| Formula | Method | Interface energy [J/m²] |
|---|---|---|
| IrSn2 contact to CdS(0001) | ML-r2SCAN | 0.8 |
| Ta contact to SiGe(001) | ML-r2SCAN | 0.3 |